Estimates, from a fitted model

Columns: ML-estimated lattice thermal conductivity [W m⁻¹ K⁻¹]; ML-estimated elastic modulus [GPa]
Sn0.099Ge0.891Mn0.02Te | 1.24 49.6
ZnTe0.85Se0.15 | 9.0 64
NiSbSe3 | 1.83 57
EuMn2Bi2 | 2.85 53
Li3Sr3Te3As5 | 1.32 60
ZnSe0.67Te0.33 | 10.1 72
Ca2ZnP2 | 2.88 93
Ta0.81CoSb0.9As0.1 | 2.93 194
BaSiP3 | 2.44 72
Cd2CaSb5As3 | 0.92 49.5
BiCuAsO | 1.82 59
ordered AgAlTe1.5S0.5 (C2, monoclinic) | 0.73 47.9
Sr0.94Fe3.92Pd0.08Sb12.08 | 1.63 122
HfAsCo | 11.3 238
Nd0.85Dy0.15Zn5 | 2.68 124
La0.89Ru3.2Fe0.8Sb12.02 | 1.56 137
FeSb2Se | 2.90 100
Cu0.01Al2S1.94Te0.06Se | 3.74 51
LaFe1.8P0.04As1.96 | 3.67 121
CoSi0.82Ge0.18 | 6.6 271
Sr6Cu2As5 | 2.15 76
Li0.02SmTl0.98Te2 (lithium samarium thallium telluride) | 0.65 46.5
Te0.7Se0.3 | 1.27 39.0
HfCoBi intermetallic | 8.7 178
Ir3PbP7 (iridium lead phosphide) | 13.9 244
Na0.01Bi2Te2.4S0.6 (R-3m) | 0.81 48.2
SeSbP | 1.52 42.0
OsB3 (osmium boride) | 51 533
ZrAlRu2 intermetallic | 11.2 261
ZnCoP (zinc cobalt phosphide) | 4.46 174
ordered Al0.5Ga0.5Te | 2.55 35.2
YbCeMg | 2.80 37.6